# ML estimates for known or invented materials

When amorphous Ti₀.₅₄Ta₀.₂₃Mg₀.₂₃Ox is calculated with ML-r²SCAN with HSE06's shift (remark: a learned potential made the glass; this method failed a lab check), the predicted Tauc gap is 4.23 eV.
We ran ML-r²SCAN with HSE06's shift on amorphous In–Ti–Se (36 at.% In, 5 at.% Ti and 59 at.% Se) (remark: a learned potential made the glass; this method failed a lab check) and found that its predicted Tauc gap is 1.43 eV.
When amorphous Hf-Si-La-O-N (cation ratio Hf:Si:La = 83:10:7, N/(N+O) = 0.11) is calculated with ML-r²SCAN with HSE06's shift (remark: a learned potential made the glass; this method failed a lab check), the predicted Tauc gap is 4.45 eV.
When amorphous As–Se–S (38 at.% As, 53 at.% Se and 9 at.% S) is calculated with ML-r²SCAN with HSE06's shift (remark: a learned potential made the glass; this method failed a lab check), the predicted Tauc gap is 1.60 eV.
We ran ML-r²SCAN with HSE06's shift on amorphous Ge–Te–S (17 at.% Ge, 21 at.% Te and 62 at.% S) (remark: a learned potential made the glass; this method failed a lab check) and found that its predicted Tauc gap is 1.40 eV.
When amorphous B₀.₆₂Si₀.₃Ti₀.₀₈Ox is calculated with ML-r²SCAN with HSE06's shift (remark: a learned potential made the glass; this method failed a lab check), the predicted Tauc gap is 5.27 eV.
We ran ML-r²SCAN with HSE06's shift on amorphous W–Te–Se (26 at.% W, 28 at.% Te and 46 at.% Se) (remark: a learned potential made the glass; this method failed a lab check) and found that its predicted Tauc gap is 1.43 eV.
We ran ML-r²SCAN with HSE06's shift on amorphous Ge45In22Te33 (remark: a learned potential made the glass; this method failed a lab check) and found that its predicted Tauc gap is 0.27 eV.
When amorphous Al-Hf-O-N (cation ratio Al:Hf = 92:8, N/(N+O) = 0.4) is calculated with ML-r²SCAN with HSE06's shift (remark: a learned potential made the glass; this method failed a lab check), the predicted Tauc gap is 4.36 eV.
We ran ML-r²SCAN with HSE06's shift on amorphous Ga₀.₇₃Si₀.₂₇Ox (remark: a learned potential made the glass; this method failed a lab check) and found that its predicted Tauc gap is 3.94 eV.
When amorphous Zr40Al28W21Co11 oxide is calculated with ML-r²SCAN with HSE06's shift (remark: a learned potential made the glass; this method failed a lab check), the predicted Tauc gap is 4.24 eV.
We ran ML-r²SCAN with HSE06's shift on amorphous Te₀.₆Ti₀.₁₄W₀.₁₄Al₀.₁₂Ox (remark: a learned potential made the glass; this method failed a lab check) and found that its predicted Tauc gap is 3.65 eV.
When amorphous S16Sb15Te69 is calculated with ML-r²SCAN with HSE06's shift (remark: a learned potential made the glass; this method failed a lab check), the predicted Tauc gap is 0.58 eV.
When amorphous Sb48S38Te14 is calculated with ML-r²SCAN with HSE06's shift (remark: a learned potential made the glass; this method failed a lab check), the predicted Tauc gap is 0.88 eV.
When amorphous aluminum bismuth oxide (Bi/(Al+Bi) = 0.23) is calculated with ML-r²SCAN with HSE06's shift (remark: a learned potential made the glass; this method failed a lab check), the predicted Tauc gap is 4.17 eV.
When amorphous Si53Hf28Sr11Mg8 oxide is calculated with ML-r²SCAN with HSE06's shift (remark: a learned potential made the glass; this method failed a lab check), the predicted Tauc gap is 6.21 eV.
We ran ML-r²SCAN with HSE06's shift on amorphous Zn₀.₂₉Ca₀.₂₈B₀.₂₄Zr₀.₁₉Ox (remark: a learned potential made the glass; this method failed a lab check) and found that its predicted Tauc gap is 4.87 eV.
We ran ML-r²SCAN with HSE06's shift on amorphous Y–As–Te (35 at.% Y, 8 at.% As and 57 at.% Te) (remark: a learned potential made the glass; this method failed a lab check) and found that its predicted Tauc gap is 1.55 eV.
When amorphous Sn–Ge–As (54 at.% Sn, 11 at.% Ge and 35 at.% As) is calculated with ML-r²SCAN with HSE06's shift (remark: a learned potential made the glass; this method failed a lab check), the predicted Tauc gap is 0.27 eV.
We ran ML-r²SCAN with HSE06's shift on amorphous scandium aluminum oxide (Al/(Sc+Al) = 0.19) (remark: a learned potential made the glass; this method failed a lab check) and found that its predicted Tauc gap is 5.51 eV.
When amorphous Zr-Si-B-O-N (cation ratio Zr:Si:B = 57:34:9, N/(N+O) = 0.35) is calculated with ML-r²SCAN with HSE06's shift (remark: a learned potential made the glass; this method failed a lab check), the predicted Tauc gap is 3.68 eV.
We ran ML-r²SCAN with HSE06's shift on amorphous Hf92Ta8 oxynitride with 12% N (remark: a learned potential made the glass; this method failed a lab check) and found that its predicted Tauc gap is 4.14 eV.
We ran ML-r²SCAN with HSE06's shift on amorphous Ba₀.₆₆Al₀.₂₈Zn₀.₀₆Ox (remark: a learned potential made the glass; this method failed a lab check) and found that its predicted Tauc gap is 4.19 eV.
When amorphous As17Ge18S65 is calculated with ML-r²SCAN with HSE06's shift (remark: a learned potential made the glass; this method failed a lab check), the predicted Tauc gap is 2.38 eV.
We ran ML-r²SCAN with HSE06's shift on amorphous Te₀.₆₈La₀.₂₁Ti₀.₀₈Al₀.₀₃Ox (remark: a learned potential made the glass; this method failed a lab check) and found that its predicted Tauc gap is 3.72 eV.
When amorphous Ta₀.₄₈W₀.₃₉Ge₀.₁₃Ox is calculated with ML-r²SCAN with HSE06's shift (remark: a learned potential made the glass; this method failed a lab check), the predicted Tauc gap is 4.20 eV.
When amorphous Si-Ge-O-N (cation ratio Si:Ge = 77:23, N/(N+O) = 0.33) is calculated with ML-r²SCAN with HSE06's shift (remark: a learned potential made the glass; this method failed a lab check), the predicted Tauc gap is 4.59 eV.
We ran ML-r²SCAN with HSE06's shift on amorphous Al₀.₅₆Ti₀.₂₁Zn₀.₁₂Si₀.₁₁Ox (remark: a learned potential made the glass; this method failed a lab check) and found that its predicted Tauc gap is 4.44 eV.
When amorphous Al-Ca-O-N (cation ratio Al:Ca = 69:31, N/(N+O) = 0.22) is calculated with ML-r²SCAN with HSE06's shift (remark: a learned potential made the glass; this method failed a lab check), the predicted Tauc gap is 4.51 eV.
When amorphous Ta₀.₃₃Nb₀.₂₇Zr₀.₂₆Y₀.₁₄Ox is calculated with ML-r²SCAN with HSE06's shift (remark: a learned potential made the glass; this method failed a lab check), the predicted Tauc gap is 4.47 eV.
We ran ML-r²SCAN with HSE06's shift on amorphous Ge₀.₅₉Zr₀.₂₈Nb₀.₀₈Ti₀.₀₅Ox (remark: a learned potential made the glass; this method failed a lab check) and found that its predicted Tauc gap is 4.79 eV.
When Sn–Al–Cu–Ge glass (36 at.% Sn, 31 at.% Al, 12 at.% Cu and 21 at.% Ge) is calculated with ML-r²SCAN with HSE06's shift (remark: a learned potential made the glass; this method failed a lab check), the predicted Tauc gap is 1.00 eV.